Rough figures, taken from calculations and perturbed at random.

Within approximate HSE, the binding energy (positive if they attract) (between neutral defects) for the zirconium-calcium pair (Zr_Al–Ca_Al) in corundum (aluminum(III) oxide) comes to 6.1 eV.
When the yttrium-titanium pair (Y_Hf–Ti_Hf) in orthorhombic hafnium(IV) oxide (Pca21, #29) is treated with approximate HSE, the binding energy (positive if they attract) (between neutral defects) is about 0.24 eV.
For a zirconium–oxygen divacancy (v_Zr–v_O) in zircon-type ZrSiO4 (remark: the host may rearrange around v_Zr(0)), the binding energy (positive if they attract) (between neutral defects) expected from approximate HSE is 6.14 eV.
Approximate HSE puts the binding energy (positive if they attract) (between neutral defects) for the selenium-magnesium pair (Se_P–Mg_In) in zincblende indium monophosphide (F-43m, #216) at about 1.68 eV.
Approximate HSE | the chlorine-chlorine pair (Cl_O–Cl_O) in cubic red copper oxide (Pn-3m, #224) | binding energy (positive if they attract) (between neutral defects) | 1.4 eV
Note on the vacancy-calcium pair (v_Ga–Ca_Ga) in hexagonal gallium mononitride (remark: the host may rearrange around Ca_Ga–v_Ga(0); Ca_Ga–v_Ga can rearrange into a lower defect): binding energy (positive if they attract) (between neutral defects) with approximate HSE is about 2.6 eV.
Here the binding energy (positive if they attract) (between neutral defects) for Al on Zn's site next to Sn on Zn's site in wurtzite ZnO (P63mc) is given by approximate HSE as 0.37 eV.
We consider the silicon-lanthanum pair (Si_Hf–La_Hf) in monoclinic ordered Hf0.5Zr0.5O2 (Pc, #7, alloy with ordered site occupancy), for which the approximate HSE binding energy (positive if they attract) (between neutral defects) is about 1.09 eV.
The approximate HSE number for the binding energy (positive if they attract) (between neutral defects) of the hydrogen-hafnium pair (H_i–Hf_Al) in alpha-aluminum(III) oxide (R-3c, #167) is 3.7 eV.
Going by approximate HSE, the binding energy (positive if they attract) (between neutral defects) for the vacancy-silicon pair (v_O–Si_Ge) in argutite (germanium(IV) oxide) should be about 0.1 eV.
The predicted binding energy (positive if they attract) (between neutral defects) for the vacancy-strontium pair (v_O–Sr_La) in rhombohedral perovskite lanthanum aluminium oxide, using approximate HSE, is about 3.80 eV.
The approximate HSE binding energy (positive if they attract) (between neutral defects) for B on Ge's site next to Sb on Ge's site in diamond-cubic Ge (Fd-3m) is about 1.2 eV.
What does approximate HSE give for the binding energy (positive if they attract) (between neutral defects) of the hydrogen-tantalum pair (H_i–Ta_Hf) in polar orthorhombic hafnium(IV) oxide (Pca21, #29)? 2.70 eV.
Approximate HSE predicts the binding energy (positive if they attract) (between neutral defects) for the vacancy-tin pair (v_Si–Sn_Si) in low quartz (silicon(IV) oxide) (remark: Sn_Si–v_Si(0) may not be converged; Sn_Si–v_Si can rearrange into a lower defect) to be 1.95 eV.
When the nitrogen-nitrogen pair (N_C–N_C) in cubic diamond (carbon) is treated with approximate HSE, the binding energy (positive if they attract) (between neutral defects) is 4.18 eV.
For a system consisting of In on Sn's site next to N on O's site in rutile SnO2 (P42/mnm), the approximate HSE binding energy (positive if they attract) (between neutral defects) is 0.40 eV.
